Values estimated by a neural network for known or invented materials (not first-principles results)

orthorhombic Sc-Ag-In compound Sc6Ag5In (No. 65) was studied in ML-r2SCAN meta-GGA, where its E_f equals -0.31 eV atom⁻¹.

rhombohedral RhTa3S8 (rhodium tantalum sulfide) (No. 166) was studied in ML-r2SCAN+rVV10 (remark: without LO-TO splitting), where its highest Γ-point phonon frequency equals 389 cm⁻¹.

tetragonal Y2ScGaFe3Rh8(100) surface (No. 85) was studied in ML-RPBE, where its energy of nitrogen adsorption with the revised Perdew–Burke–Ernzerhof (RPBE) functional equals -0.62 eV.

Within ML-r2SCAN meta-GGA, the (10-17) surface of Y3PS3 (R3c) (from the bulk band edges) is found to have a VBM depth below vacuum of 4.91 eV.

CuCoPt3Te4 (P21) was studied in ML-r2SCAN meta-GGA, where its bulk modulus B0 equals 100 GPa.

largely disordered BeHf on an a-HfSiO4 substrate was studied in ML-r2SCAN meta-GGA (remark: a learned potential made the glass), where its work of adhesion Wad for rigid separation equals 3.33 J/m2.

Within ML-RPBE, tetragonal Ta-Ni compound TaNi(101) surface (No. 123) is found to have an energy of hydrogen adsorption with the revised Perdew–Burke–Ernzerhof (RPBE) functional of -0.72 eV.

orthorhombic Sc-Co compound ScCo3 (No. 44) was studied in ML-r2SCAN meta-GGA, where its E_f equals -0.15 eV atom⁻¹.

tetragonal Cu-Zr-Ir-Ga compound CuZrIrGa(112) surface (No. 123) was studied in ML-r2SCAN meta-GGA, where its specific surface energy equals 1.51 J/m2.

Pd on Ca's site in Ca2Ge (Pnma) was studied in ML-HSE06 hybrid DFT (remark: further charges may be stable), where its ε(0/-1) − Ev equals 0.13 eV.

trigonal CsK2Y(PO4)2 (No. 164) was studied in ML-r2SCAN meta-GGA, where its high-frequency relative permittivity equals 2.67.

orthorhombic GaSiAs (No. 31) was studied in ML-HSE06 hybrid DFT, where its estimated band gap equals 1.41 eV.

monoclinic Si2O3F2 (No. 15) was studied in ML-PBE0, where its estimated band gap equals 8.84 eV.

triclinic Ti4Bi2H24C19Cl2O16 (No. 1) was studied in ML-r2SCAN+rVV10, where its hole eff. mass equals 7.5 m0.

Within ML-r2SCAN meta-GGA, triclinic AgZn3AlS5 (silver zinc aluminum sulfide) (No. 1) is found to have an electronic contribution to the dielectric constant from r2SCAN of 5.44.

β-AlIn0.5Ga0.5O3/β-Al0.75Ga1.25O3 on β-AlIn0.25Ga0.75O3(001) was studied in an ML model of a dielectric-dependent hybrid + spin-orbit coupling (remark: this method failed a lab check), where its valence band offset ΔEv (positive if lower in β-Al0.75Ga1.25O3) equals 0.12 eV.

cubic ZnSe(110) on top of mullite-type Bi2Al4O9(100) was studied in ML-r2SCAN+rVV10 (remark: this method failed a lab check), where its work per unit area to separate the interface into two free surfaces equals 0.56 J/m2.

rhombohedral Mg3Ni4ScZr8O24 (No. 148) was studied in ML-r2SCAN meta-GGA, where its E_f equals -3.07 eV atom⁻¹.

a-NiCoN (atomic ratio Ni:Co:N = 33:9:58) was studied in ML-r2SCAN meta-GGA (remark: a learned potential made the glass; the modulus is about 15% above a fully relaxed glass's), where its E-modulus equals 90 GPa.

The interchange of one In atom and one Cu atom in tetragonal Cu-In compound Cu3In (No. 139) (charge: 0) was studied in ML-r2SCAN meta-GGA, where its antisite pair formation energy (nearby sites) equals 0.54 eV.

TiNiGa on Ge(110) was studied in ML-r2SCAN meta-GGA, where its energy per unit interface area equals 0.75 J/m2.

Ag(001) deposited on YF3(010) was studied in ML-r2SCAN+rVV10 (remark: this method failed a lab check), where its reversible work per unit area to separate the interface into two free surfaces equals 0.38 J/m2.

Within ML-r2SCAN meta-GGA, tetragonal Fe-Ni-Ga compound Fe4NiGa(110) surface (No. 123) is found to have a work function of 4.73 eV.

Within ML-r2SCAN+rVV10, α2-Ti3Al(10-10) on top of orthorhombic antiperovskite Ba3GeO(010) (remark: this method failed a lab check) is found to have a work per unit area to separate the interface into two free surfaces of 1.68 J/m2.

orthorhombic BaGeO3(001) on top of ilmenite-type CaSnO3(0001) was studied in ML-r2SCAN+rVV10 (remark: this method failed a lab check), where its work per unit area to separate the interface into two free surfaces equals 0.95 J/m2.

Within ML-GGA-PBEsol, tetragonal Mg-Ti-Rh compound MgTi2Rh3 (No. 123) is found to have a bulk modulus B0 of 168 GPa.

Within ML-r2SCAN+rVV10 with HSE06 band edges, cubic SnTe(100)/hexagonal ZnS(0001)A [4H polytype] is found to have a valence band offset ΔEv (positive if lower in ZnS) of 2.28 eV.

Within ML-r2SCAN meta-GGA, triclinic Mg8Lu8SbO8N7 (No. 1) is found to have an electronic contribution to the dielectric constant from r2SCAN of 6.01.

Within ML-r2SCAN+rVV10, orthorhombic GeSe(001) on top of rhombohedral KLaTe2(11-20), lattice match 2 (remark: this method failed a lab check) is found to have a work per unit area to separate the interface into two free surfaces of 0.44 J/m2.

cubic CuBr(110) on top of tetragonal YSi2(001) was studied in ML-r2SCAN+rVV10 (remark: this method failed a lab check), where its work per unit area to separate the interface into two free surfaces equals 0.84 J/m2.

Within ML-r2SCAN+rVV10 with HSE06 band edges, orthorhombic Zn2SnO4(001) [spinel (100)] contacted by hexagonal Ru(10-10) (remark: this method failed a lab check) is found to have a φBn of 0.24 eV.

Within ML-HSE06 + spin-orbit coupling, GaAs0.1875P0.8125/In0.75Al0.25P on GaSb(001) (remark: this method failed a lab check) is found to have a valence band offset ΔEv (positive if lower in In0.75Al0.25P) of 0.47 eV.